{"compound": "Ir5Si3", "space_group": "#140", "method": "ML-DFT-r2SCAN", "remark": "without LO-TO splitting", "ω_max(Γ) [cm⁻¹]": 453}
{"compound": "Li3CrCu7P3Se14", "space_group": "#82", "method": "ML-DFT-r2SCAN", "remark": "without LO-TO splitting", "ω_max(Γ) [cm⁻¹]": 424}
{"compound": "KLaTe2", "space_group": "#166", "method": "ML-r2SCAN+rVV10", "remark": "without LO-TO splitting", "ω_max(Γ) [cm⁻¹]": 145}
{"compound": "Sr2BeZrSe5", "space_group": "#111", "method": "ML-r2SCAN+rVV10", "remark": "without LO-TO splitting", "ω_max(Γ) [cm⁻¹]": 510}